Task: estimate the ML-HSE06 with spin-orbit coupling where it matters, averaged at 300 K, over all directions result for Ge₄Te₃S [P2/c, No. 13].
Answer: HSE06 mean hole effective mass mh* 0.120 m0

Task: estimate the ML-r²SCAN+rVV10 result for La₅PdSe₈ [I-4, No. 82].
Answer: hole effective mass mh* 2.68 m0